junction between Al0.1875Ga0.8125As0.4375P0.5625 and AlAs, (001) orientation, at the in-plane lattice constant of ZnS0.3125Se0.6875
functional: ML-HSE06 + SOC
remark: this method failed a lab check
valence band offset ΔEv (positive if lower in AlAs): 0.16 eV

MnAl3Pd12 (I4/mmm)
functional: ML-r2SCAN meta-GGA
bulk modulus: 173 GPa

AuIrPd6 (#12)
functional: ML-HSE06 hybrid DFT
predicted band gap: 0.00 eV

Pt(111) coating on Zr-terminated aluminium diboride-structured ZrB2(0001)
functional: ML-r²SCAN+rVV10
remark: this method failed a lab check
interfacial cleavage energy: 5.99 J m-2

GaSb(100)/GaAs(111)B interface, coincidence cell 2
functional: ML-r²SCAN+rVV10
remark: this method failed a lab check
work of separation (WoS): 2.01 J m-2

B3FeK3Rb9S12 (#146)
functional: ML-r²SCAN+rVV10
G-modulus: 8.4 GPa

Sc2GeS5 (P63/mmc)
functional: ML-r2SCAN meta-GGA
mean linear CTE at 300 K: 11.3 10⁻⁶/K

Ag(100) on a SrCN2(01-12) substrate, coincidence cell 2
functional: ML-r²SCAN+rVV10 with HSE06 band edges
remark: this method failed a lab check
Schottky barrier height for electrons: 2.28 eV

Ba3GaN3 (#176), nitrogen-site vacancy
functional: ML-HSE06 hybrid DFT
remark: further charges may be stable
transition level ε(+/0) measured from the VBM: 1.12 eV

S2Sc (#194)
functional: ML-HSE06 hybrid DFT
predicted band gap: 1.08 eV

C18H12F4 (#2)
functional: ML-r²SCAN+rVV10
electron effective mass: 4.7 mₑ

Ag2InBS4 (I-4), Sn on In's site, in the growth that favours it most
functional: ML-r²SCAN with HSE06 band edges
remark: further charges may be stable
defect formation energy with EF halfway between the VBM and CBM: 0.61 eV

RbCsTiO3 (C2/c)
functional: ML-HSE06 hybrid DFT
remark: without LO-TO splitting
highest Γ-point phonon frequency: 820 cm^-1

junction between In0.375Al0.625P0.9375Sb0.0625 and In0.3125Ga0.6875As0.9375P0.0625, (110) orientation, at the in-plane lattice constant of GaAs
functional: ML-HSE06 + SOC
remark: this method failed a lab check
conduction band offset ΔEc (positive if lower in In0.375Al0.625P0.9375Sb0.0625): -0.28 eV

Cu2MoO5 (#1)
functional: ML-r²SCAN+U
E_form: -1.34 eV per atom

Bi2K2NbO12RbV2 (#15), (010) face
functional: ML-DFT (PBEsol)
surface energy per unit area: 0.39 J m-2

GaNaO12RhSr3Te2 (#9)
functional: ML-r²SCAN, averaged at 300 K, over all directions
avg. mh*: 5.0 mₑ

LaSi3Ti (#194)
functional: ML-r2SCAN meta-GGA
E_form: -0.72 eV per atom

La2S5Sn (#55), antimony on the tin site
functional: ML-DD-RSH-CAM
remark: further charges may be stable
transition level ε(0/-) measured from the VBM: 0.54 eV

CoIrP4 (#14)
functional: ML-r2SCAN meta-GGA
G-modulus: 147 GPa

Ga9Sr5 (#166)
functional: ML-r²SCAN+rVV10
predicted band gap: 0.00 eV

monolayer MoSi2N4 on V(110)
functional: ML-r²SCAN+rVV10 with HSE06 band edges
remark: this method failed a lab check
Schottky barrier height for electrons: 0.06 eV

Fe2B(101)/BaF2(110) interface, coincidence cell 2
functional: ML-r²SCAN+rVV10
remark: this method failed a lab check
work of separation (WoS): 0.73 J m-2

β-Al0.75In0.5Ga0.75O3/β-Al0.25In0.5Ga1.25O3 on β-AlGaO3(001)
functional: an ML model of a dielectric-dependent hybrid + SOC
remark: this method failed a lab check
valence band offset ΔEv (positive if lower in β-Al0.25In0.5Ga1.25O3): -0.09 eV